compound, theory, remark, result
SmSF (001) deposited on SiGe (110), ML-r²SCAN+rVV10 with HSE06 band edges, 4f levels left out, valence band offset ΔE_v (positive if lower in SiGe) -2.30 eV
F-43m BN(110) on Ibam Ba2ZnSb2(010), ML-r²SCAN+rVV10 with HSE06 band edges, -, valence band offset ΔE_v (positive if lower in Ba₂ZnSb₂) -3.99 eV
SiC (110) (F4̄3m) deposited on KSmS₂ (101̄4), ML-r²SCAN+rVV10 with HSE06 band edges, 4f levels left out, valence band offset ΔE_v (positive if lower in KSmS₂) 0.51 eV
"I-42d SiO2(110) on I4/m CsAgO(101), fit 2", ML-r²SCAN+rVV10 with HSE06 band edges, -, valence band offset ΔE_v (positive if lower in CsAgO) -4.47 eV
Ba₂OTe (001) deposited on AlSb (110), ML-r²SCAN+rVV10 with HSE06 band edges, -, valence band offset ΔE_v (positive if lower in AlSb) -0.76 eV
BaMg₂P₂ (0001) deposited on Zn₃P₂ (101), ML-r²SCAN+rVV10 with HSE06 band edges, -, valence band offset ΔE_v (positive if lower in Zn₃P₂) -0.91 eV
SnO₂ (101) deposited on AlAs (110), ML-r²SCAN+rVV10 with HSE06 band edges, -, valence band offset ΔE_v (positive if lower in AlAs) -2.42 eV
K₂O (111) deposited on Ba₃As₂O₈ (0001), ML-r²SCAN+rVV10 with HSE06 band edges, -, valence band offset ΔE_v (positive if lower in Ba₃As₂O₈) 2.57 eV
Bi₂Te₃ (0001) deposited on PtS (110), ML-r²SCAN+rVV10 with HSE06 band edges, -, valence band offset ΔE_v (positive if lower in PtS) -0.11 eV
P-3m1 SnS2(0001) on F-43m GaSb(111)A, ML-r²SCAN+rVV10 with HSE06 band edges, -, valence band offset ΔE_v (positive if lower in GaSb) -1.88 eV
GaSb (100) deposited on SiC (100) (F4̄3m), ML-r²SCAN+rVV10 with HSE06 band edges, -, valence band offset ΔE_v (positive if lower in SiC) 1.68 eV
Pnma SrSnO3(010) on I-42d CuInTe2(001), ML-r²SCAN+rVV10 with HSE06 band edges, -, valence band offset ΔE_v (positive if lower in CuInTe₂) -2.47 eV
Ca₃AsN (100) deposited on KNbO₃ (010), ML-r²SCAN+rVV10 with HSE06 band edges, -, valence band offset ΔE_v (positive if lower in KNbO₃) 3.28 eV
hexagonal GaN (112̄0) deposited on Ba₂ZrO₄ (001), ML-r²SCAN+rVV10 with HSE06 band edges, -, valence band offset ΔE_v (positive if lower in Ba₂ZrO₄) 1.87 eV
CuGaTe₂ (110) deposited on Sb₂S₃ (100), ML-r²SCAN+rVV10 with HSE06 band edges, -, valence band offset ΔE_v (positive if lower in Sb₂S₃) 1.20 eV
P63/mmc CaIn2P2(0001) on I41/a CaMoO4(001), ML-r²SCAN+rVV10 with HSE06 band edges, -, valence band offset ΔE_v (positive if lower in CaMoO₄) 4.19 eV
C2/c Y2SiO5(10-1) on P63/mmc MoTe2(0001), ML-r²SCAN+rVV10 with HSE06 band edges, -, valence band offset ΔE_v (positive if lower in MoTe₂) -2.65 eV
Ca₃AsN (110) deposited on cubic ZnS (110), ML-r²SCAN+rVV10 with HSE06 band edges, -, valence band offset ΔE_v (positive if lower in ZnS) 2.18 eV
Fm-3m RbF(100) on P-31m CaSb2O6(10-12), ML-r²SCAN+rVV10 with HSE06 band edges, -, valence band offset ΔE_v (positive if lower in CaSb₂O₆) -0.84 eV
Pnnm FeAs2(010) on P4mm PbTiO3(100), ML-r²SCAN+rVV10 with HSE06 band edges, -, valence band offset ΔE_v (positive if lower in PbTiO₃) 0.41 eV
"rhombohedral GeTe (112̄0) deposited on BaSnO₃ (110), lattice match 2", ML-r²SCAN+rVV10 with HSE06 band edges, -, valence band offset ΔE_v (positive if lower in BaSnO₃) 3.11 eV
Ba₃As₁₄ (011) deposited on BaMg₂Sb₂ (0001), ML-r²SCAN+rVV10 with HSE06 band edges, -, valence band offset ΔE_v (positive if lower in BaMg₂Sb₂) -1.01 eV
Fd-3m Si(100) on P213 FeSi(110), ML-r²SCAN+rVV10 with HSE06 band edges, -, valence band offset ΔE_v (positive if lower in FeSi) 0.14 eV
Bi₂Te₃ (0001) deposited on SrMg₂As₂ (101̄1), ML-r²SCAN+rVV10 with HSE06 band edges, -, valence band offset ΔE_v (positive if lower in SrMg₂As₂) -0.87 eV
hexagonal MoTe₂ (0001) deposited on LiTaO₃ (112̄0), ML-r²SCAN+rVV10 with HSE06 band edges, -, valence band offset ΔE_v (positive if lower in LiTaO₃) 3.28 eV
BaB₂O₄ (112̄0) deposited on BeO (112̄0), ML-r²SCAN+rVV10 with HSE06 band edges, -, valence band offset ΔE_v (positive if lower in BeO) 0.26 eV
R-3m TlErS2(0001) on P21/c Ag2SiS3(10-1), ML-r²SCAN+rVV10 with HSE06 band edges, 4f levels left out, valence band offset ΔE_v (positive if lower in Ag₂SiS₃) 1.36 eV
Li₂Te (111) deposited on GaP (111)B, ML-r²SCAN+rVV10 with HSE06 band edges, -, valence band offset ΔE_v (positive if lower in GaP) -0.70 eV
MoSe₂ (0001) deposited on PdS (001), ML-r²SCAN+rVV10 with HSE06 band edges, -, valence band offset ΔE_v (positive if lower in PdS) 0.17 eV
Sr₃Ti₂O₇ (001) deposited on CaCrO₄ (100), ML-r²SCAN+rVV10 with HSE06 band edges, -, valence band offset ΔE_v (positive if lower in CaCrO₄) 2.46 eV
Ca₂Si (100) deposited on AlNbO₄ (001), ML-r²SCAN+rVV10 with HSE06 band edges, -, valence band offset ΔE_v (positive if lower in AlNbO₄) 4.90 eV
ZnSe (110) deposited on RbO (011), ML-r²SCAN+rVV10 with HSE06 band edges, -, valence band offset ΔE_v (positive if lower in RbO) -1.73 eV